Rough figures, taken from calculations and perturbed at random

The H(i)–Sc(Ga) pair in gallium mononitride (GaN) was studied in approximate HSE06, where its binding energy (positive if they attract) (Sc_Ga(0) + H_i(+1) → Sc_Ga–H_i(+1)) equals 0.77 eV.
Within approximate HSE06, the Se(Si)–Sb(Si) pair in elemental silicon (Si) is found to have a binding energy (positive if they attract) (Sb_Si(+1) + Se_Si(0) → Sb_Si–Se_Si(+1)) of 0.9 eV.
Within approximate HSE06, the F(i)–Ga(Zr) pair in monoclinic zirconium oxide in P2_1/c (remark: F_i can rearrange into a lower defect) is found to have a binding energy (positive if they attract) (Ga_Zr(-1) + F_i(-1) → Ga_Zr–F_i(-2)) of 0.04 eV.
The C(O)–C(O) pair in hafnium zirconate (HfZrO4) in Pc (ordered alloy) was studied in approximate HSE06 (remark: a level of C_O–C_O may be missing), where its binding energy (positive if they attract) (C_O(+2) + C_O(+2) → C_O–C_O(+4)) equals 3.55 eV.